Estimates from a network trained on simulations for materials that may not exist.

ML-r2SCAN run on amorphous HfO2 with a MnNb overlayer, with 2 interfacial O atoms per nm² (remark: a learned potential made the glass; this method failed a lab check) finished: effective work function = 3.94 eV
ML-HSE06 run on non-crystalline Si0.36Sr0.28Al0.26Sc0.1O1.54 (remark: a learned potential made the glass) finished: predicted gap with tail states = 5.46 eV
ML-HSE06 run on Ba2MgPoO6 in Fm-3m finished: predicted band gap = 1.96 eV
ML-r²SCAN+rVV10 run on (100)-oriented Si13As9 surface in P42nm, no. 102 finished: ionization energy = 5.08 eV
ML-r2SCAN run on MgRu2As2 in I4/mmm, (107) surface finished: surface energy = 0.95 J/m²
ML-r2SCAN run on SiO2/HfO2 (amorphous, oxide dipole layer with Ce/In = 75/25) (remark: a learned potential made the glass; this method failed a lab check; the HfO2 is largely crystalline) finished: threshold shift = -0.422 V
ML-r2SCAN run on (105)-oriented Ti3Pt2 surface in I4/mmm, no. 139 finished: adsorption energy of O by r2SCAN = -3.18 eV
ML-r²SCAN+rVV10 run on cubic Ir(111)/orthorhombic AlGaN2(010) [wurtzite (10-10)] junction (remark: this method failed a lab check) finished: work of separation = 2.70 J/m²